Values estimated by a neural network for possibly hypothetical materials (not calculations):

We ran ML-r²SCAN on Te in Ru at 700 K and found that its ΔG_seg (bulk → GB) is -1.0 eV. We ran an ML model of a dielectric-dependent hybrid+SOC on the interface of SrSnO3 with K0.5Ag0.5Ta0.5Nb0.5O3, strained to LaGaO3 (001) (remark: this method failed a lab check) and found that its VBO (first layer − the second layer) is -1.1 eV. When an amorphous SiO2/HfO2 gate stack with 10.9×10¹⁴ cations/cm² in its 50% Ag–50% Nb oxide dipole layer is calculated with ML-r²SCAN (remark: a learned potential made the glass; this method failed a lab check; the HfO2 is largely crystalline), the threshold voltage shift is -0.64 V. When Ru(0001) in contact with CaO(001) (rock salt type) is calculated with ML-r2SCAN+rVV10 (remark: this method failed a lab check), the reversible work per unit area to separate the interface into two free surfaces is 1.0 J/m^2.